Values estimated by a neural network for materials that may not exist (not simulated directly)

an ML model of a dielectric-dependent hybrid+SOC run on LaScxIn1−xO3 (x = 0.75)/PbHfxTi1−xO3 (x = 0.75) heterostructure, (001) orientation, at the in-plane lattice constant of KNbO3 (remark: this method failed a lab check) finished: electron barrier from the first layer into the second = -2.5 eV
an ML model of a dielectric-dependent hybrid+SOC run on β-Al0.25In0.25Ga1.5O3/β-In0.25Ga1.75O3 on β-Al0.75Ga1.25O3(010) (remark: this method failed a lab check) finished: electron barrier from the first layer into the second = -0.2 eV
an ML model of a dielectric-dependent hybrid+SOC run on LaGaxSc1−xO3 (x = 0.75)/LaAlO3 heterostructure, (001) orientation, at the in-plane lattice constant of SrTiO3 (remark: this method failed a lab check) finished: electron barrier from the first layer into the second = -1.0 eV
an ML model of a dielectric-dependent hybrid+SOC run on BiScO3/Ba0.5Sr0.5TiO3 on SrSnO3(001) (remark: this method failed a lab check) finished: electron barrier from the first layer into the second = -0.7 eV
an ML model of a dielectric-dependent hybrid+SOC run on PbHfO3/SrZrO3 heterostructure, (001) orientation, at the in-plane lattice constant of BaSnO3 (remark: this method failed a lab check) finished: electron barrier from the first layer into the second = 1.3 eV
an ML model of a dielectric-dependent hybrid+SOC run on PbZrxTi1−xO3 (x = 0.25)/SrHfxSn1−xO3 (x = 0.75) heterostructure, (001) orientation, at the in-plane lattice constant of LaInO3 (remark: this method failed a lab check) finished: electron barrier from the first layer into the second = 2.7 eV
an ML model of a dielectric-dependent hybrid+SOC run on Ca0.5Pb0.5Zr0.25Hf0.75O3/SrZrO3 heterostructure, (001) orientation, at the in-plane lattice constant of La0.5Bi0.5Sc0.5Lu0.5O3 (remark: this method failed a lab check) finished: electron barrier from the first layer into the second = 0.0 eV
an ML model of a dielectric-dependent hybrid+SOC run on SrHf0.5Sn0.5O3/Sr0.5Pb0.5HfO3 on LaYO3(001) (remark: this method failed a lab check) finished: electron barrier from the first layer into the second = -0.8 eV
an ML model of a dielectric-dependent hybrid+SOC run on β-Al1.5In0.25Ga0.25O3/β-(AlxGa1−x)2O3 (x = 0.625) heterostructure, (001) orientation, at the in-plane lattice constant of β-Al0.5Ga1.5O3 (remark: this method failed a lab check) finished: electron barrier from the first layer into the second = 0.3 eV
an ML model of a dielectric-dependent hybrid+SOC run on Sr0.5Pb0.5HfO3/SrZr0.75Hf0.25O3 on YAlO3(001) (remark: this method failed a lab check) finished: electron barrier from the first layer into the second = 0.8 eV
an ML model of a dielectric-dependent hybrid+SOC run on β-(AlxGa1−x)2O3 (x = 0.625)/β-Al0.25In0.25Ga1.5O3 heterostructure, (001) orientation, at the in-plane lattice constant of β-Ga2O3 (remark: this method failed a lab check) finished: electron barrier from the first layer into the second = -1.1 eV
an ML model of a dielectric-dependent hybrid+SOC run on La0.5Bi0.5Al0.5Lu0.5O3/LaGaxSc1−xO3 (x = 0.25) heterostructure, (001) orientation, at the in-plane lattice constant of Sr0.5Pb0.5Hf0.75Ge0.25O3 (remark: this method failed a lab check) finished: electron barrier from the first layer into the second = 1.9 eV
an ML model of a dielectric-dependent hybrid+SOC run on β-Al1.5Ga0.5O3/β-Al0.75Ga1.25O3 on β-Ga2O3(001) (remark: this method failed a lab check) finished: electron barrier from the first layer into the second = -0.6 eV
an ML model of a dielectric-dependent hybrid+SOC run on β-Al0.5Ga1.5O3/β-Al0.75In0.25GaO3 on β-Al0.5In0.25Ga1.25O3(010) (remark: this method failed a lab check) finished: electron barrier from the first layer into the second = 0.1 eV
an ML model of a dielectric-dependent hybrid+SOC run on CaSn0.5Ti0.5O3/Na0.5Ag0.5SbO3 on La0.5Y0.5ScO3(001) (remark: this method failed a lab check) finished: electron barrier from the first layer into the second = -2.5 eV
an ML model of a dielectric-dependent hybrid+SOC run on SrHf0.5Sn0.5O3/BiAl0.25Sc0.75O3 on BiAl0.75Lu0.25O3(001) (remark: this method failed a lab check) finished: electron barrier from the first layer into the second = -1.9 eV
an ML model of a dielectric-dependent hybrid+SOC run on β-Al0.25In0.25Ga1.5O3/β-(AlxGa1−x)2O3 (x = 0.75) heterostructure, (001) orientation, at the in-plane lattice constant of β-Al0.25Ga1.75O3 (remark: this method failed a lab check) finished: electron barrier from the first layer into the second = 1.3 eV
an ML model of a dielectric-dependent hybrid+SOC run on SrZrxSn1−xO3 (x = 0.75)/CaZrO3 heterostructure, (001) orientation, at the in-plane lattice constant of SrTiO3 (remark: this method failed a lab check) finished: electron barrier from the first layer into the second = 0.0 eV
an ML model of a dielectric-dependent hybrid+SOC run on β-In0.5Ga1.5O3/β-Al1.25In0.5Ga0.25O3 on β-Al0.75In0.25GaO3(010) (remark: this method failed a lab check) finished: electron barrier from the first layer into the second = 0.9 eV
an ML model of a dielectric-dependent hybrid+SOC run on AgTaxNb1−xO3 (x = 0.25)/BiScxLu1−xO3 (x = 0.25) heterostructure, (001) orientation, at the in-plane lattice constant of LaScO3 (remark: this method failed a lab check) finished: electron barrier from the first layer into the second = 1.4 eV
an ML model of a dielectric-dependent hybrid+SOC run on La0.5Bi0.5Sc0.5In0.5O3/Sr0.5Pb0.5SnO3 on Ca0.5Pb0.5SnO3(001) (remark: this method failed a lab check) finished: electron barrier from the first layer into the second = -1.0 eV
an ML model of a dielectric-dependent hybrid+SOC run on β-Al1.25In0.5Ga0.25O3/β-Al0.75In0.5Ga0.75O3 on β-Al1.25In0.25Ga0.5O3(010) (remark: this method failed a lab check) finished: electron barrier from the first layer into the second = -0.5 eV
an ML model of a dielectric-dependent hybrid+SOC run on SrHf0.5Sn0.5O3/NaTa0.5Sb0.5O3 on La0.5Bi0.5ScO3(001) (remark: this method failed a lab check) finished: electron barrier from the first layer into the second = -1.9 eV
an ML model of a dielectric-dependent hybrid+SOC run on K0.5Ag0.5Ta0.75Nb0.25O3/SrZrxHf1−xO3 (x = 0.75) heterostructure, (001) orientation, at the in-plane lattice constant of SrTiO3 (remark: this method failed a lab check) finished: electron barrier from the first layer into the second = 2.1 eV
an ML model of a dielectric-dependent hybrid+SOC run on KNbO3/Ba0.5Ca0.5TiO3 on SrTiO3(001) (remark: this method failed a lab check) finished: electron barrier from the first layer into the second = 0.7 eV
an ML model of a dielectric-dependent hybrid+SOC run on Ba0.5Pb0.5HfO3/BaSnO3 on BaSn0.25Ge0.75O3(001) (remark: this method failed a lab check) finished: electron barrier from the first layer into the second = -1.6 eV
an ML model of a dielectric-dependent hybrid+SOC run on KxAg1−xNbO3 (x = 0.5)/NaTaxSb1−xO3 (x = 0.5) heterostructure, (001) orientation, at the in-plane lattice constant of SrTiO3 (remark: this method failed a lab check) finished: electron barrier from the first layer into the second = 1.6 eV
an ML model of a dielectric-dependent hybrid+SOC run on SrZr0.25Ti0.75O3/SrSn0.5Ti0.5O3 on K0.5Na0.5TaO3(001) (remark: this method failed a lab check) finished: electron barrier from the first layer into the second = 1.2 eV
an ML model of a dielectric-dependent hybrid+SOC run on LaAlO3/LaAl0.75Y0.25O3 on NaTa0.5Sb0.5O3(001) (remark: this method failed a lab check) finished: electron barrier from the first layer into the second = 0.6 eV
an ML model of a dielectric-dependent hybrid+SOC run on BaTiO3/LaAlO3 heterostructure, (001) orientation, at the in-plane lattice constant of SrTiO3 (remark: this method failed a lab check) finished: electron barrier from the first layer into the second = 2.0 eV
an ML model of a dielectric-dependent hybrid+SOC run on BaTiO3/SrZrxSn1−xO3 (x = 0.25) heterostructure, (001) orientation, at the in-plane lattice constant of LaScO3 (remark: this method failed a lab check) finished: electron barrier from the first layer into the second = 1.3 eV
an ML model of a dielectric-dependent hybrid+SOC run on K0.5Ag0.5Nb0.75Sb0.25O3/Y0.5Bi0.5Al0.25Lu0.75O3 heterostructure, (001) orientation, at the in-plane lattice constant of NaNbO3 (remark: this method failed a lab check) finished: electron barrier from the first layer into the second = 2.2 eV